At the ML-r²SCAN level, Ca3In3Ag [C2/m] shows a ħω_p of 3.30 eV.
At the ML-r²SCAN+rVV10 level, Ba2 Mn1 Te5 Y1 [Cmc2_1, no. 36] shows a ħω_p of 0.99 eV.
According to ML-r²SCAN, from the Fermi surface, Hf2PtRh [P42/m] has a ⟨ħω_p⟩ of 3.20 eV.
According to ML-r²SCAN, Ni1 Pd7 Sn2 [I4/mmm, no. 139] has a ħω_p of 4.00 eV.